Estimates, from a fitted model

Table. ML-estimated room-temperature resistivity [μΩ cm].
Ta₂GeC | 32.6
YPtSi | 56
Ti₃NbSn₂C₂ | 33.6
Nb₂MgC | 39.8
orthorhombic CeAlPOs₂ [No. 63] | 115
Ta4.02Ir0.75O4 | 148
TiO₂Sn | 35.3
RbAg₂ | 18.9
HfZrTaNC₄ | 65
cubic Ba₃Rh₄Sn₁₃ [No. 223] | 126
BaFe₂Pd₉ | 37.0
Hf₆Ir₇Al₁₆ | 134
tetragonal Ir₀.₉Mn₀.₁O₂ [No. 136] | 21.5
TaTe12 [P6/mmm] | 133
SmSn₃Au | 46.9
MgGe₄V₄Ni₂ | 202